Estimates, from a fitted model

Each compound, then its ML-estimated band gap [eV]
KNdGa4S8 | 3.15
Zn1.045Ni0.055Ga1.8Ge0.1O4 | 4.41
Ni3.8Cu0.2O5 | 1.76
CsCu0.2Co0.8ZrO3 | 2.32
Li0.05InAg0.95S2 | 1.96
Ba1.4Sr0.6ZnWO6 | 3.61
KZnC3S3N3 | 4.48
RbGaSe2O6 [P63mc] | 4.96
Cs3GePO7 | 5.17
RbSmCdSe3 | 2.43
BeSb2Sn | 0.52
Sr3Mo3N8 | 1.73
AgCsSe | 1.72
trigonal ScTl(PSe3)2 [P-31c] | 1.64
Rb2WAgS4 | 2.38
TbGdTa4O13 | 4.32
orthorhombic Mg0.22Mn0.78SiN2 [Pna2_1] | 3.69
TiPb2O4 | 2.96
CsNa2Sb0.99Sn0.01 | 0.75
Sb2Te0.75Se2.25 | 0.51
NGe | 2.22
rhombohedral AgGeAsSe [R3m] | 0.81
Ba0.41Sr0.59B6 | 1.85
Li2HfMoO6 | 3.18